{"compound": "SnTiO4", "space_group": "P2/c", "method": "ML-r2SCAN", "ΔH_f [eV/atom]": -2.57}
{"compound": "ilmenite-type CaSnO3(0001) contacted by Zr(0001)", "method": "ML-r2SCAN+rVV10 with HSE06 band edges", "remark": "this method failed a lab check", "n-type SBH [eV]": -0.12}
{"compound": "Hf2Ta", "space_group": "P42/mnm", "method": "ML-r2SCAN", "estimated VBM–CBM gap [eV]": 0.00}
{"compound": "amorphous As21Sc11S68", "method": "an ML model of a learned potential", "volumetric mass density [g/cm^3]": 2.74}
{"compound": "glassy La2O3-SiO2-Al2O3 (molar ratio 30.9:56.1:12.9)", "method": "ML-r2SCAN+rVV10", "remark": "a learned potential made the glass", "formation energy [eV/atom]": -3.42}
{"compound": "AuAg3Ba2Ge4", "space_group": "P-4m2", "method": "ML-r2SCAN", "unscreened plasma frequency [eV]": 4.63}
{"compound": "InC2", "space_group": "C2/m", "system": "C migration by the vacancy mechanism, path: the easiest", "method": "ML-r2SCAN on a learned potential's paths", "migration barrier [eV]": 1.35}
{"compound": "RhCo2Ca3", "space_group": "Fmmm", "method": "ML-PBEsol", "estimated VBM–CBM gap [eV]": 0.00}